Machine-learning estimates, not calculations

* Pnma MgB4(100) on P-3m1 SrMg2As2(0001): ML-predicted r2SCAN+rVV10 work of separation 1.17 J/m²
* dimolybdenum carbide (010) (Pbcn) deposited on Ti2AlC(0001) (P6_3/mmc): ML-predicted r2SCAN+rVV10 work of separation 4.81 J/m²
* Pm-3m NdCd(100) on P3121 IrGe4(10-10): ML-predicted r2SCAN+rVV10 work of separation 2.91 J/m²
* molybdenum(100) (Im-3m) deposited on platinum manganese (001) (P4/mmm): ML-predicted r2SCAN+rVV10 work of separation 4.34 J/m²
* Fd-3m PrPt2(100) on Fm-3m HgPo(100): ML-predicted r2SCAN+rVV10 work of separation 2.02 J/m²
* P-31m Ta2N(0001) on P4/mmm CoPt(001): ML-predicted r2SCAN+rVV10 work of separation 6.46 J/m²
* cobalt(100) (Fm-3m) deposited on trinickel silicide (100) (Pm-3m): ML-predicted r2SCAN+rVV10 work of separation 5.55 J/m²
* I41md TaP(103) on P63/mmc BN(0001): ML-predicted r2SCAN+rVV10 (remark: this method failed a lab check: work of separation) work of separation 0.35 J/m²